Learned estimates of DFT results for real and hypothetical materials (not simulated directly):

Calculations on cubic SrBi3 [I-43d] with ML-r2SCAN+rVV10 yield a lowest bulk plasmon energy of 12.3 eV.

With ML-DFT-r2SCAN, we obtain for Sr2CoAl3 [Pbcn] a lowest bulk plasmon energy of 12.0 eV.

Calculations on tetragonal Cu6HfTaS8 [P-4m2] with ML-DFT-r2SCAN yield a lowest bulk plasmon energy of 4.3 eV.

With ML-DFT-r2SCAN, we obtain for tetragonal Mg4Pt3Ga [P4/mmm] a lowest bulk plasmon energy of 14.5 eV.